## Ga8Sn3GeSe4 in P1
ML-r²SCAN+rVV10 results
estimated E_g: 0.49 eV